Values estimated by a neural network for materials that may not exist

The point defect Cd(Ni) in cadmium nickel telluride (CdNi3Te4) (P-43m, cubic) (in the growth environment that most promotes this defect) was studied in ML-r2SCAN+rVV10 with HSE06 band edges (remark: further charges may be stable), where its ΔEf(q = 0) with the Fermi energy at the VBM equals 0.5 eV.

The point defect Va(S) in yttrium silver sulfide (YAgS2) (P-42_1m, tetragonal) was studied in ML-r2SCAN+rVV10, against HSE06's band edges, where its energy separation between the deepest defect level and the nearest band edge equals 0.8 eV.

Within ML-r2SCAN+rVV10, the cubic SrPd2 (111)/cubic TiC (100) interface is found to have a work function of SrPd2 minus that of TiC of -1.6 eV.

palladium gold antimonide (PdAuSb) (I4mm, tetragonal) was studied in ML-r²SCAN, where its interband part of Im ε(ω) at a photon energy of 0.75 eV equals 38.

calcium manganese oxide (Ca3MnO4) (R-3m, rhombohedral) was studied in ML-r²SCAN, where its vl equals 7.7 km s⁻¹.

IrAg4Sn2 intermetallic (I4/mcm, tetragonal) was studied in ML-r²SCAN, where its visible light transmittance of a 10 nm film equals 29 %.

ScNCr4 (F-43m, cubic) was studied in ML-r²SCAN, where its ⟨ε2^inter⟩ (800–2500 nm) equals 35.

Within ML-r²SCAN, MgTiN2 (R-3m) is found to have a density of states effective mass of holes of 0.9 m_0.